Task: estimate the ML-r2SCAN+rVV10 result for the interface between Pb(111) and Ta₂C(011̄1) (remark: this method failed a lab check).
Answer: work of separation 1.80 J/m²

Q: What does ML-r2SCAN+rVV10 give for the interface between K(110) and SrHfO₃(001) (remark: this method failed a lab check)?
A: The work of separation is 0.51 J/m².

Task: estimate the ML-r2SCAN+rVV10 result for the interface between Pt(111) and KTaO₃(110) (remark: this method failed a lab check).
Answer: work of separation 0.90 J/m²

Task: estimate the ML-r2SCAN+rVV10 result for Cu(001) on ZrSi(210) (FeB structure) (remark: this method failed a lab check).
Answer: work of separation 2.99 J/m²

Task: estimate the ML-r2SCAN+rVV10 result for the interface between Bi(0001) and ZnTiO₃(101̄4) (remark: this method failed a lab check).
Answer: work of separation 0.37 J/m²

Task: estimate the ML-r2SCAN+rVV10 result for Rh(111) on Ti5Si3(10−10) (Mn5Si3 structure) (remark: this method failed a lab check).
Answer: work of separation 5.35 J/m²

Q: What does ML-r2SCAN+rVV10 give for the interface between Cr(110) and LaInO₃(100) (remark: this method failed a lab check)?
A: The work of separation is 2.91 J/m².

Q: What does ML-r2SCAN+rVV10 give for the interface between In(101) and O-terminated PtCoO₂(0001) (remark: this method failed a lab check)?
A: The work of separation is 2.60 J/m².